Machine-learning estimates, not calculations

Nitrogen hopping between interstitial positions in 4H-SiC (1+ charge state) was studied in ML-r2SCAN, where its migration barrier equals 2.46 eV. A nearest-neighbor Cd_Ga–Ni_Ga pair in cubic GaAs was studied in ML-predicted HSE06, where its E_bind for Cd_Ga¹⁻ + Ni_Ga¹⁻ -> (Cd_Ga–Ni_Ga)²⁻ (positive means attraction) equals -0.24 eV. Within ML-estimated HSE06, rhenium hopping between interstitial positions in β-Ga₂O₃ (1+ charge state) is found to have a migration barrier of 1.32 eV. Within ML-predicted HSE06, a nearest-neighbor Be_Hf–Naᵢ pair in monoclinic HfO₂ (remark: shallow levels aren't counted) is found to have an E(1+/1-) - E_VBM of 1.15 eV. Within ML-r2SCAN, V_Ni-mediated Ag_Ni diffusion in orthorhombic NiSi is found to have a migration barrier of 2.46 eV. C migration by the vacancy mechanism in ZnTe [F-43m] (zinc-blende, on Te's site, paired with a vacancy of Te, charge 0) was studied in ML-predicted HSE06, where its migration barrier equals 1.96 eV. A nearest-neighbor W_Hf–V_O pair in monoclinic Hf1 O4 Zr1 [No. 7] (long-range-ordered alloy) was studied in ML-predicted HSE06, where its E_bind for W_Hf²⁺ + V_O²⁺ -> (W_Hf–V_O)⁴⁺ (positive means attraction) equals -0.09 eV. Within ML-estimated HSE06, a nearest-neighbor As_W–Oᵢ pair in 2H-WS₂ [No. 194] is found to have an E_bind for EF at midgap (positive means attraction) of 0.2 eV. Within ML-estimated HSE06, a nearest-neighbor Cu_Si–In_Zr pair in zircon (ZrSiO₄) (remark: shallow levels aren't counted) is found to have an E(1-/2-) - E_VBM of 1.84 eV. Within ML-predicted HSE06, P on C's site next to interstitial Co in C [Fd-3m] (remark: shallow levels aren't counted) is found to have an E_CBM - E(0/1-) of 0.19 eV. Within surrogate HSE06, Ga on N's site next to interstitial O in beta-Si3N4 [P63/m] is found to have an E_bind for Ga_N²⁺ + Oᵢ⁰ -> (Ga_N–Oᵢ)²⁺ (positive means attraction) of 3 eV. Within ML-estimated HSE06, a nearest-neighbor Hf_Ga–Sn_Ga pair in α-GaN (remark: shallow levels aren't counted) is found to have an E(1+/0) - E_VBM of 3.17 eV.